Estimates, from a fitted model

# ML-estimated electrical resistivity ρ [μΩ·cm]; ML-estimated enthalpy of formation from the elements [eV/atom]; ML-estimated volume per atom [Å³ per atom]; ML-estimated Debye temperature [K]
NiPdO2 [R-3m] = 13.4 -0.98 10.6 401
TaSnAs = 136 -0.32 19.2 297
CoZn = 19.5 -0.11 12.4 401
Li0.97Ce0.03 = 16.1 0.00 23 284
LaOs4Ge12 = 177 -0.25 17.4 342
Zr4Pt2O = 385 -1.55 17.2 204
Cr2AgO4 = 207 -1.82 11.0 382
Mn2OZr4 = 160 -0.95 17.0 307